Machine-learning estimates, not calculations

surrogate r2SCAN+rVV10 gives Fm-3m Ir(111) on P4/ncc Sr3SiO5(110) (remark: this method failed a lab check: work of separation) a work of separation of 1.25 J/m².

surrogate r2SCAN+rVV10 predicts that Pm-3m MgAg(111) on top of R-3m RbHoS2(0001) (remark: this method failed a lab check: work of separation) has a work of separation of 0.33 J/m².

surrogate r2SCAN+rVV10 predicts that Pm-3m LaSn3(110) on top of Fd-3m LaNi2(100) has a work of separation of 2.37 J/m².

surrogate r2SCAN+rVV10 gives Pm-3m SrHg(100) on top of Cmc2_1 SrBi2Ta2O9(100) (remark: this method failed a lab check: work of separation) a work of separation of 2.41 J/m².

surrogate r2SCAN+rVV10 gives Im-3m W(110) on top of Fd-3m ZnAl2S4(100) (remark: this method failed a lab check: work of separation) a work of separation of 2.34 J/m².

surrogate r2SCAN+rVV10 predicts that Fm-3m Pt(110) on I4/mmm Ca4P2O(110) (remark: this method failed a lab check: work of separation) has a work of separation of 2.71 J/m².

surrogate r2SCAN+rVV10 gives Fm-3m Cu(100) on R-3m BaGeF6(10-10) (remark: this method failed a lab check: work of separation) a work of separation of 0.37 J/m².

surrogate r2SCAN+rVV10 predicts that Fd-3m YRh2(100) on top of Pnna GeAsSe(001) (remark: this method failed a lab check: work of separation) has a work of separation of 1.71 J/m².